Surrogate-model predictions for materials that may not exist (not calculations):

When monolayer BiOBr on Cd(10-10) is calculated with ML-r2SCAN+rVV10, the work of adhesion W_adh for rigid separation is 0.28 J m-2.
When 1L MoS2 contacted by Ta(110) is calculated with ML-r2SCAN+rVV10, the work of adhesion W_adh for rigid separation is 2.43 J m-2.
When monolayer α-In2Se3 (octahedral In down) on As(01-12) is calculated with ML-r2SCAN+rVV10, the work of adhesion W_adh for rigid separation is 0.35 J m-2.
We ran ML-r2SCAN+rVV10 on 1L InSe contacted by Ti(0001) and found that its work of adhesion W_adh for rigid separation is 5.13 J m-2.
When 1L GaS contacted by Fe(110) is calculated with ML-r2SCAN+rVV10, the work of adhesion W_adh for rigid separation is 1.14 J m-2.
When 1L MoS2 contacted by NiAl(110) is calculated with ML-r2SCAN+rVV10, the work of adhesion W_adh for rigid separation is 0.82 J m-2.
When monolayer Bi2Te3 on IrO2(110) is calculated with ML-r2SCAN+rVV10, the work of adhesion W_adh for rigid separation is 1.39 J m-2.
When monolayer SnS2 on Co(0001) is calculated with ML-r2SCAN+rVV10, the work of adhesion W_adh for rigid separation is 3.56 J m-2.
When 1L GeS contacted by Zn(0001) is calculated with ML-r2SCAN+rVV10, the work of adhesion W_adh for rigid separation is 0.54 J m-2.
We ran ML-r2SCAN+rVV10 on monolayer MoSi2N4 on Sn(100) and found that its work of adhesion W_adh for rigid separation is 0.32 J m-2.
We ran ML-r2SCAN+rVV10 on 1L MoSSe (Se side down) contacted by Cd(0001) and found that its work of adhesion W_adh for rigid separation is 0.46 J m-2.
We ran ML-r2SCAN+rVV10 on 1L SnSe contacted by AuAl2(111) and found that its work of adhesion W_adh for rigid separation is 1.16 J m-2.
We ran ML-r2SCAN+rVV10 on 1L HfS2 contacted by Co(0001) and found that its work of adhesion W_adh for rigid separation is 1.17 J m-2.
When 1L MoSSe (Se side down) contacted by Au(111) is calculated with ML-r2SCAN+rVV10, the work of adhesion W_adh for rigid separation is 0.63 J m-2.
When monolayer GeSe on Sb(0001) is calculated with ML-r2SCAN+rVV10, the work of adhesion W_adh for rigid separation is 0.36 J m-2.
When 1L α-In2Se3 (tetrahedral In down) contacted by Au(110) is calculated with ML-r2SCAN+rVV10, the work of adhesion W_adh for rigid separation is 0.63 J m-2.
When 1L Sb2Te3 contacted by Zn(0001) is calculated with ML-r2SCAN+rVV10, the work of adhesion W_adh for rigid separation is 0.49 J m-2.
When 1L BiOCl contacted by Cr(100) is calculated with ML-r2SCAN+rVV10, the work of adhesion W_adh for rigid separation is 1.91 J m-2.
When 1L PdSe2 contacted by Cu(110) is calculated with ML-r2SCAN+rVV10, the work of adhesion W_adh for rigid separation is 1.90 J m-2.
We ran ML-r2SCAN+rVV10 on 1L MoSSe (Se side down) contacted by As(0001) and found that its work of adhesion W_adh for rigid separation is 0.26 J m-2.
We ran ML-r2SCAN+rVV10 on monolayer BiOBr on Td-MoTe2 and found that its work of adhesion W_adh for rigid separation is 0.21 J m-2.
We ran ML-r2SCAN+rVV10 on 1L α-In2Se3 (octahedral In down) contacted by NbS2 and found that its work of adhesion W_adh for rigid separation is 0.27 J m-2.
We ran ML-r2SCAN+rVV10 on 1L WSi2N4 contacted by RuAl(110) and found that its work of adhesion W_adh for rigid separation is 0.41 J m-2.
We ran ML-r2SCAN+rVV10 on monolayer PtTe2 on Mo(111) and found that its work of adhesion W_adh for rigid separation is 2.62 J m-2.
We ran ML-r2SCAN+rVV10 on monolayer arsenene on Hf(0001) and found that its work of adhesion W_adh for rigid separation is 3.54 J m-2.
We ran ML-r2SCAN+rVV10 on 1L WSi2N4 contacted by Re(0001) and found that its work of adhesion W_adh for rigid separation is 0.48 J m-2.
When 1L GaS contacted by Pb(100) is calculated with ML-r2SCAN+rVV10, the work of adhesion W_adh for rigid separation is 0.25 J m-2.
We ran ML-r2SCAN+rVV10 on 1L SnS contacted by AuIn2(111) and found that its work of adhesion W_adh for rigid separation is 0.59 J m-2.
We ran ML-r2SCAN+rVV10 on monolayer PdSe2 on IrO2(110) and found that its work of adhesion W_adh for rigid separation is 1.06 J m-2.
When 1L TiS3 contacted by Pd(111) is calculated with ML-r2SCAN+rVV10, the work of adhesion W_adh for rigid separation is 1.71 J m-2.
We ran ML-r2SCAN+rVV10 on 1L ZrS3 contacted by VN(100) and found that its work of adhesion W_adh for rigid separation is 0.71 J m-2.